1. β-AlGaO3/β-Al1.5Ga0.5O3 on β-Al0.5In0.25Ga1.25O3(010): an ML model of a dielectric-dependent hybrid+SOC (remark: this method failed a lab check) conduction band offset (β-Al1.5Ga0.5O3 relative to β-AlGaO3) 0.38 eV
2. δ-NbN(100)/monoclinic HfO2(10-1) interface, fit 2: ML-r2SCAN+rVV10 (remark: this method failed a lab check) interfacial work of separation 1.63 J/m^2